Surrogate-model predictions

ML-predicted HSE06 gives Zr on Mo's site next to a vacancy of S in 2H-MoS2 (P63/mmc) (remark: shallow levels aren't counted) a CBM-referenced depth of ε(-1/-2) of 1.19 eV.